According to ML-r2SCAN+rVV10, MoNiNb₃O₁₀ [#129] has a K0 of 230 GPa.
At the ML-r2SCAN+rVV10 level, bilayer GaGeS (remark: this method failed a lab check) shows a work of separation of 0.253 J/m2.